crystal  symmetry  system  method  remark  result
Al$_3$BiTe$_3$  C222$_1$  Bi$_{Te}$ defect  ML-DD-RSH-CAM  further charges may be stable  ε(-1/0) − E$_v$ 0.47 eV
wurtzite-structured BeO(11−20)/Tl(0001) interface  -  -  ML-r2SCAN+rVV10 with HSE06 band edges  -  Schottky barrier to the conduction band 4.36 eV